Estimates from a network trained on simulations for known or invented materials.

ML-DFT-r2SCAN predicts that AlCo3Rh (space group Cmcm) has a DOS at the Fermi level of 0.646 per eV per atom.
ML-DFT-r2SCAN predicts that Sc5BS4 (space group I4/m) has a DOS at the Fermi level of 0.317 per eV per atom.
ML-DFT-r2SCAN predicts that B2Hf3MgPt (space group Pm) has a DOS at the Fermi level of 0.443 per eV per atom.
ML-DFT-r2SCAN gives CeGe3Ir (space group I4mm) a DOS at the Fermi level of 0.347 per eV per atom.
ML-DFT-r2SCAN predicts that Ag2Co3Sn4Zr3 (space group P6/mmm) has a DOS at the Fermi level of 0.363 per eV per atom.
ML-DFT-r2SCAN predicts that Cu12GeY4 (space group R-3m) has a DOS at the Fermi level of 0.485 per eV per atom.
ML-DFT-r2SCAN gives Sc2TaRu3 (space group P4/mmm) a DOS at the Fermi level of 0.280 per eV per atom.
ML-r2SCAN+rVV10 gives AlGa3La5Te20Y15 (space group Cmm2) a DOS at the Fermi level of 0.322 per eV per atom.
ML-DFT-r2SCAN gives U3V2Se (space group Immm) a DOS at the Fermi level of 1.12 per eV per atom.
ML-DFT-r2SCAN predicts that MgRu2Si2 (space group Pbcm) has a DOS at the Fermi level of 0.260 per eV per atom.
ML-DFT-r2SCAN gives B2CCeCo2 (space group I4/mmm) a DOS at the Fermi level of 0.355 per eV per atom.
ML-r2SCAN+rVV10 predicts that AuBi2IrSr5 (space group Pmc21) has a DOS at the Fermi level of 0.248 per eV per atom.
ML-DFT-r2SCAN gives Ag15B3Se20Si2Th10 (space group P-4) a DOS at the Fermi level of 0.230 per eV per atom.
ML-DFT-r2SCAN predicts that Al2CoN2V (space group R3m) has a DOS at the Fermi level of 0.342 per eV per atom.
ML-DFT-r2SCAN gives Sb4V3Zn7 (space group C2/m) a DOS at the Fermi level of 0.223 per eV per atom.
ML-DFT-r2SCAN predicts that AuMoTa6 (space group I4/mmm) has a DOS at the Fermi level of 0.660 per eV per atom.
ML-DFT-r2SCAN predicts that Al4BaFe4La3Sc2 (space group P63mc) has a DOS at the Fermi level of 0.73 per eV per atom.
ML-DFT-r2SCAN predicts that AlPtRuZr (space group I-4m2) has a DOS at the Fermi level of 0.226 per eV per atom.
ML-DFT-r2SCAN predicts that La6In5Ga10Ir3 (space group I4/mmm) has a DOS at the Fermi level of 0.404 per eV per atom.
ML-DFT-r2SCAN predicts that AuCa4Mo3Si4 (space group P-4m2) has a DOS at the Fermi level of 0.495 per eV per atom.
ML-DFT-r2SCAN predicts that Ag2Al24Ga7La7Pd9 (space group P2/m) has a DOS at the Fermi level of 0.270 per eV per atom.
ML-DFT-r2SCAN predicts that Ru5Ag (space group Amm2) has a DOS at the Fermi level of 0.675 per eV per atom.
ML-r2SCAN+rVV10 predicts that CuSe4Ta2 (space group P3m1) has a DOS at the Fermi level of 0.381 per eV per atom.
ML-DFT-r2SCAN gives LaS2Sc (space group R-3m) a DOS at the Fermi level of 0.509 per eV per atom.
ML-DFT-r2SCAN predicts that Pd9Pt2Y (space group P4/mmm) has a DOS at the Fermi level of 1.20 per eV per atom.
ML-DFT-r2SCAN gives Ge4Li3Pt7 (space group Amm2) a DOS at the Fermi level of 0.264 per eV per atom.
ML-DFT-r2SCAN gives Fe2Ga6IrPrRhTi2 (space group P-4m2) a DOS at the Fermi level of 0.462 per eV per atom.
ML-r2SCAN+rVV10 predicts that CaGe2Sb2 (space group P21/m) has a DOS at the Fermi level of 0.123 per eV per atom.
ML-r2SCAN+rVV10 predicts that PtTe2Se2 (space group C2/m) has a DOS at the Fermi level of 0.220 per eV per atom.
ML-r2SCAN+rVV10 gives La4S3Sb (space group I4/mmm) a DOS at the Fermi level of 0.491 per eV per atom.
ML-DFT-r2SCAN gives Hf5Zn4Si4 (space group I4/m) a DOS at the Fermi level of 0.318 per eV per atom.
ML-DFT-r2SCAN predicts that Pd2Pt6V (space group C2/m) has a DOS at the Fermi level of 1.06 per eV per atom.